Estimates, from a fitted model

Columns: ML-estimated lattice part of the thermal conductivity [W/m·K]; ML-estimated hardness H [GPa]; ML-estimated room-temperature thermal conductivity [W/(m K)]
ordered VSn0.5Ge0.5, 7.0 5.0 5.3
Ca5Ga2Sb6, 1.20 2.8 1.4
CuPtSe2, 5.1 1.7 2.9
CuSb2Te, 1.87 2.1 2.2
BaSnTe3, 0.57 1.3 0.44
Mg2CdS3, 5.9 1.7 3.6
Mn6Zn3Ga, 6.6 5.2 12
Cr2GeSe4 (R-3m, rhombohedral), 1.88 3.2 1.4
ZrCo0.8Ir0.2Sb, 10.2 8.0 11
As4PbSe7, 0.77 0.9 0.8
Cu0.01Bi2S2.55Te0.45, 0.79 1.0 0.73
RbZnP, 3.91 2.7 4.0
Tl0.36Ag0.64InTe2, 0.492 1.2 0.43
FeGe2Te, 2.97 3.1 4.1
Mg3CrO, 6.4 4.6 7.8
Co0.8Nb0.2Sb3, 2.39 5.2 4.4
CoBiSO, 3.90 3.0 4.2
Ge0.297Si0.693Ti0.02Te (R3m, rhombohedral), 1.86 1.8 1.6
K3ZnBr5O11, 0.99 1.5 0.9
Yb0.94Fe4Sb10.863N1.207 (Im-3, cubic), 1.36 4.7 1.6
Ho0.7Ta0.3Ni0.92Sb, 3.92 5.8 3.3
SiSbS3, 2.00 1.3 1.6
AgFeSO (Cc), 2.30 1.8 3.1